Surrogate-model predictions

4H-CSi, nearest-neighbor Ga_{C}–Sc_{Si} pair; estimated hybrid DFT (HSE06); complex binding energy (isolated defects minus complex) for neutral defects 1.26 eV
monoclinic HfO2 (P21/c), interstitial Co next to interstitial F; ML-hybrid DFT (HSE06); complex binding energy (isolated defects minus complex) for E_F = E_v + E_g/2 0.73 eV